Surrogate-model predictions

| compound | space group | case | method | result |
|---|---|---|---|---|
| 4H-SiC | - | complex of substitutional gallium on the silicon sublattice and zinc at a carbon site | ML-HSE06 | complex binding energy for total charge 0 1.08 eV |
| α-Al2O3 | - | Be on Al's site next to interstitial O | ML-HSE06 | binding energy of the pair in charge state +1 1.53 eV |
| wurtzite GaN | - | nearest-neighbor pair of phosphorus in place of one nitrogen atom and a manganese atom occupying a gallium site | surrogate HSE06 | binding energy (positive if they attract) (Fermi level at the valence band's top) 0.68 eV |
| wurtzite AlN | - | nearest-neighbour pair of one Ge atom in place of a host Al atom and interstitial Be | estimated HSE06 | binding energy (positive if they attract) (Ge_Al(-1) + Be_i(0) → Ge_Al–Be_i(-1)) 1.08 eV |
| beta-Ga2O3 | C2/m | single N atom replacing O and Sn at a site normally held by Ga side by side | ML-HSE06 | binding energy (positive if they attract) (N_O(+4) + Sn_Ga(+1) → N_O–Sn_Ga(+5)) -2.04 eV |
| HfO2 | Pca21 | one Li atom in an interstitial position paired with the V_Hf defect at nearest-neighbour distance | ML-HSE06 | neutral complex dissociation energy 6.03 eV |
| diamond (C) | - | Mg on C's site next to interstitial N | surrogate HSE06 | binding energy of the pair in charge state +1 4.59 eV |
| bixbyite In2O3 | - | complex of Al replacing an In atom and Ca substituting for In | estimated HSE06 | binding energy (positive if they attract) (Al_In(+1) + Ca_In(0) → Al_In–Ca_In(+1)) 0.53 eV |
| h-BN | P63/mmc | Ga at a N site beside an As_B substitution | surrogate HSE06 | fixed-charge binding energy for As_B(0) + Ga_N(0) → As_B–Ga_N(0) 3.09 eV |
| wurtzite ZnO | P63mc | Be_Zn substitutional defect adjacent to C substituting for O | surrogate HSE06 | complex binding energy with E_F at the valence band's top 1.43 eV |
| silicon | - | complex of substitutional Ag on the Si sublattice and a Si_i interstitial | estimated HSE06 | binding energy (positive if they attract) (between neutral defects) 3.09 eV |
| m-ZrO2 | - | O interstitial beside C substituting for O | estimated HSE06 | binding energy of the -2 complex 1.39 eV |
| InGaZnO4 | P2/m | complex of substitutional Fe on the Ga sublattice and a Si atom occupying a Ga site, an ordered alloy | ML-HSE06 | complex binding energy, Fe_Ga(+1) + Si_Ga(+1) → Fe_Ga–Si_Ga(+2) -0.16 eV |